{"formula": "Y2Mo4O15", "sg": "P2_1/c", "case": "W incorporated on the Mo sublattice (W_Mo)", "xc": "ML-r2SCAN with HSE06 band edges", "remark": "further charges may be stable", "transition level ε(0/-1) measured down from the CBM [eV]": 0.22}
{"formula": "sphalerite ZnTe", "case": "N incorporated on the Te sublattice (N_Te)", "xc": "ML-HSE", "remark": "further charges may be stable", "transition level ε(0/-1) measured down from the CBM [eV]": 2.25}
{"formula": "Cu2ZnSiTe3S", "sg": "Cm", "case": "As incorporated on the S sublattice (As_S)", "xc": "ML-HSE", "remark": "further charges may be stable", "transition level ε(0/-1) measured down from the CBM [eV]": 0.93}
{"formula": "Ag2SeO3", "sg": "P2_1/c", "case": "N incorporated on the O sublattice (N_O)", "xc": "ML-HSE", "remark": "further charges may be stable", "transition level ε(0/-1) measured down from the CBM [eV]": 1.94}
{"formula": "CaYAgS3", "sg": "Cmcm", "case": "Ag on the Ca site (Ag_Ca)", "xc": "ML-DD-RSH-CAM", "remark": "further charges may be stable", "transition level ε(0/-1) measured down from the CBM [eV]": 2.53}
{"formula": "La2Se3", "sg": "Fddd", "case": "Mg on La's site", "xc": "ML-HSE", "remark": "further charges may be stable", "transition level ε(0/-1) measured down from the CBM [eV]": 1.78}
{"formula": "LaCuOS", "sg": "P4/nmm", "case": "N incorporated on the O sublattice (N_O)", "xc": "ML-HSE", "remark": "further charges may be stable", "transition level ε(0/-1) measured down from the CBM [eV]": 2.89}
{"formula": "TlHGeO2", "sg": "Pnna", "case": "H vacancy", "xc": "ML-HSE", "remark": "further charges may be stable", "transition level ε(0/-1) measured down from the CBM [eV]": 1.17}
{"formula": "Ba2Ca(BO3)2", "sg": "C2/m", "case": "N incorporated on the O sublattice (N_O)", "xc": "ML-r2SCAN with HSE06 band edges", "remark": "further charges may be stable", "transition level ε(0/-1) measured down from the CBM [eV]": 3.03}
{"formula": "eulytine-type Bi4Ge3O12", "case": "C incorporated on the O sublattice (C_O)", "xc": "ML-r2SCAN with HSE06 band edges", "remark": "further charges may be stable", "transition level ε(0/-1) measured down from the CBM [eV]": 2.40}
{"formula": "Se5S", "sg": "C2", "case": "Se on the S site (Se_S)", "xc": "ML-r2SCAN+rVV10 with HSE06 band edges", "remark": "further charges may be stable", "transition level ε(0/-1) measured down from the CBM [eV]": 0.28}
{"formula": "ZnGeP2", "sg": "I-42d", "case": "Cu incorporated on the Zn sublattice (Cu_Zn)", "xc": "ML-DD-RSH-CAM", "remark": "further charges may be stable", "transition level ε(0/-1) measured down from the CBM [eV]": 1.68}
{"formula": "Sc4C3", "sg": "I-43d", "case": "B on C's site", "xc": "ML-r2SCAN with HSE06 band edges", "remark": "further charges may be stable", "transition level ε(0/-1) measured down from the CBM [eV]": 1.02}
{"formula": "ordered Cd0.2Zn0.8Te0.8Se0.2", "sg": "Imm2", "case": "Li incorporated on the Cd sublattice (Li_Cd)", "xc": "ML-r2SCAN+rVV10 with HSE06 band edges", "remark": "further charges may be stable", "transition level ε(0/-1) measured down from the CBM [eV]": 2.01}
{"formula": "CuSeO4", "sg": "C2/c", "case": "Ag incorporated on the O sublattice (Ag_O)", "xc": "ML-HSE", "remark": "further charges may be stable", "transition level ε(0/-1) measured down from the CBM [eV]": 1.19}
{"formula": "Mg2OS", "sg": "I-42d", "case": "vacancy on the Mg sublattice (V_Mg)", "xc": "ML-HSE", "remark": "further charges may be stable", "transition level ε(0/-1) measured down from the CBM [eV]": 2.63}
{"formula": "Al2GeS4", "sg": "Pnma", "case": "Al on the Ge site (Al_Ge)", "xc": "ML-HSE", "remark": "further charges may be stable", "transition level ε(0/-1) measured down from the CBM [eV]": 0.58}
{"formula": "Zn3WN4", "sg": "Pmn2_1", "case": "native W interstitial (W_i)", "xc": "ML-r2SCAN with HSE06 band edges", "remark": "further charges may be stable", "transition level ε(0/-1) measured down from the CBM [eV]": 0.98}
{"formula": "Sc2TaNb2TlO12", "sg": "P2_1/m", "case": "native Nb interstitial (Nb_i)", "xc": "ML-HSE", "remark": "further charges may be stable", "transition level ε(0/-1) measured down from the CBM [eV]": 0.46}
{"formula": "ordered Mg0.5Zn0.5Se", "sg": "P-4m2", "case": "Ag incorporated on the Mg sublattice (Ag_Mg)", "xc": "ML-r2SCAN+rVV10 with HSE06 band edges", "remark": "further charges may be stable", "transition level ε(0/-1) measured down from the CBM [eV]": 1.95}
{"formula": "AcCl3", "sg": "P6_3/m", "case": "Zr incorporated on the Ac sublattice (Zr_Ac)", "xc": "ML-r2SCAN+rVV10 with HSE06 band edges", "remark": "further charges may be stable", "transition level ε(0/-1) measured down from the CBM [eV]": 1.36}
{"formula": "CuAlSeTa", "sg": "Cc", "case": "Cu vacancy", "xc": "ML-r2SCAN with HSE06 band edges", "remark": "further charges may be stable", "transition level ε(0/-1) measured down from the CBM [eV]": 0.87}
{"formula": "KLi4NbO5", "sg": "P-1", "case": "N incorporated on the O sublattice (N_O)", "xc": "ML-DD-RSH-CAM", "remark": "further charges may be stable", "transition level ε(0/-1) measured down from the CBM [eV]": 4.27}
{"formula": "Cu2ZrTeSeS", "sg": "C2/m", "case": "N incorporated on the Se sublattice (N_Se)", "xc": "ML-HSE", "remark": "further charges may be stable", "transition level ε(0/-1) measured down from the CBM [eV]": 0.76}
{"formula": "Ge8Te7Po", "sg": "P-1", "case": "vacancy on the Po sublattice (V_Po)", "xc": "ML-HSE", "remark": "further charges may be stable", "transition level ε(0/-1) measured down from the CBM [eV]": 0.41}
{"formula": "Ca3HfZrO7", "sg": "P2_1", "case": "Nb incorporated on the Hf sublattice (Nb_Hf)", "xc": "ML-r2SCAN with HSE06 band edges", "remark": "further charges may be stable", "transition level ε(0/-1) measured down from the CBM [eV]": 1.20}
{"formula": "Zn2WO4", "sg": "C2/c", "case": "Al incorporated on the Zn sublattice (Al_Zn)", "xc": "ML-HSE", "remark": "further charges may be stable", "transition level ε(0/-1) measured down from the CBM [eV]": 0.47}
{"formula": "Ca3Al2Si3O12", "sg": "Ia-3d", "case": "Mg on Al's site", "xc": "ML-DD-RSH-CAM", "remark": "further charges may be stable", "transition level ε(0/-1) measured down from the CBM [eV]": 6.42}
{"formula": "TlCoTiS3", "sg": "P2_1/m", "case": "S on the Tl site (S_Tl)", "xc": "ML-r2SCAN with HSE06 band edges", "remark": "further charges may be stable", "transition level ε(0/-1) measured down from the CBM [eV]": 0.70}
{"formula": "Ba4Bi2O", "sg": "I4mm", "case": "P incorporated on the O sublattice (P_O)", "xc": "ML-r2SCAN+rVV10 with HSE06 band edges", "remark": "further charges may be stable", "transition level ε(0/-1) measured down from the CBM [eV]": 0.54}
{"formula": "SrMn2As2", "sg": "Pnma", "case": "As on the Mn site (As_Mn)", "xc": "ML-HSE", "remark": "further charges may be stable", "transition level ε(0/-1) measured down from the CBM [eV]": 0.40}
{"formula": "CdSnAs2", "sg": "I-42d", "case": "vacancy on the As sublattice (V_As)", "xc": "ML-HSE", "remark": "further charges may be stable", "transition level ε(0/-1) measured down from the CBM [eV]": 0.01}